# Output of a DFT surrogate

When vanadium vacancy (Va(V)) diffusion in V (Im-3m) (path: the easiest) is calculated with ML-r²SCAN on a learned potential's paths, the migration energy barrier is 0.50 eV.
When migration of the In interstitial in PtIn (P2_13) (path: the easiest) is calculated with ML-r²SCAN on a learned potential's paths, the migration energy barrier is 0.20 eV.